Estimates, from a fitted model

Columns: ML-estimated heat of formation [eV/atom]; ML-estimated Debye temperature [K]
HfAl1.1Zn1.9 -0.41, 377
Na3MoN3 -0.47, 389
KCdBr3 -1.48, 155
MnCdBr4 -1.14, 153
Fe2La 0.00, 223
Na3GaN2 -0.33, 432
FeBiBr5 -0.72, 125
Nb12P5 -0.80, 414
Ge4H4O -0.18, 258
K6CrF17 -2.41, 238
Ba2C3 -0.16, 194
SrEr2Cl8 -2.64, 207
K3FeF6 -2.91, 327
In3Ti5 -0.25, 294
Y3GaPbS7 -1.73, 282
KNd2Br7 -2.22, 155